Predictions of a model fitted to DFT for materials that may not exist (not first-principles results).

We ran ML-HSE06 on the (010) surface plane of triclinic TlIn3Al8P12 in #1 (from the bulk band edges) and found that its ionization energy is 5.89 eV.
When Sr2MgAs2 in Cmc21 is calculated with ML-r2SCAN, the r2SCAN high-frequency relative permittivity is 7.38.
We ran ML-r2SCAN on amorphous Lu35La25Al20Zr20 oxide (remark: a learned potential made the glass) and found that its static dielectric constant is 18.3.
When the (213) surface of MnPd4Zn3 in I4/mmm is calculated with ML-r2SCAN, the specific surface energy is 1.62 J m⁻².